Estimated by a model fitted to DFT

surrogate r2SCAN+rVV10 gives AlN (11-20) covered by TaON (100) a separation work of 3.34 J m⁻². surrogate r2SCAN+rVV10 predicts that BaWO₄ (101) covered by TbHg (110) (remark: this method failed a lab check: work of separation) has a separation work of 0.93 J m⁻². surrogate r2SCAN+rVV10 predicts that Pm-3m PdCu3(110) on Pca21 HfO2(210) (remark: this method failed a lab check: work of separation) has a separation work of 1.48 J m⁻². surrogate r2SCAN+rVV10 gives hexagonal ZnS (10-10) covered by NbTe₂ (20-1) (remark: this method failed a lab check: work of separation) a separation work of 0.36 J m⁻². surrogate r2SCAN+rVV10 predicts that ScSb (100) covered by MoP (0001) has a separation work of 3.25 J m⁻². surrogate r2SCAN+rVV10 predicts that I4/mmm Pt2Si(101) on Fd-3m ZrMo2(110) has a separation work of 4.22 J m⁻². surrogate r2SCAN+rVV10 predicts that Pb (001) deposited on V-terminated VB₂ (0001) (remark: this method has passed no lab check, and failed one on pairs that react) has an ideal work of separation (W_sep) of 2.7 J m⁻². surrogate r2SCAN+rVV10 gives FeSe₂ (101) covered by BaSnO₃ (110) a separation work of 0.98 J m⁻². surrogate r2SCAN+rVV10 gives SrCl₂ (110) covered by Ni₂Ge (100) (remark: this method failed a lab check: work of separation) a separation work of 0.65 J m⁻². surrogate r2SCAN+rVV10 gives SiC₂N₄ (100) covered by OsSi (100) a separation work of 2.12 J m⁻². surrogate r2SCAN+rVV10 gives Pd₃S (001) covered by β-W (111) a separation work of 4.66 J m⁻². surrogate r2SCAN+rVV10 predicts that AgAlS₂ (110) covered by FePt (001) (remark: this method failed a lab check: work of separation) has a separation work of 2.22 J m⁻². surrogate r2SCAN+rVV10 gives BaMoO₄ (101) covered by Cu₂CdGeTe₄ (110) a separation work of 0.36 J m⁻². surrogate r2SCAN+rVV10 predicts that P63/mmc Ti2AlN(0001) on Pm-3m FeNi3(110) has a separation work of 5.17 J m⁻². surrogate r2SCAN+rVV10 predicts that I4/mmm Gd2BiO2(101) on I4/mcm Hf2Ge(211) has a separation work of 2 J m⁻². surrogate r2SCAN+rVV10 gives CuBSe₂ (103) covered by Ru₇B₃ (10-10) (remark: this method failed a lab check: work of separation) a separation work of 2.22 J m⁻².